Q: What does ML-r²SCAN+rVV10 give for Zr5MoAl4 (space group Cmmm, no. 65)?
A: The cohesive energy is 5.48 eV/atom.